Predictions of a model fitted to DFT (not first-principles results).

At the ML-r2SCAN level, Na3PaO4 in I-43m shows a longitudinal sound speed of 4.92 km/s.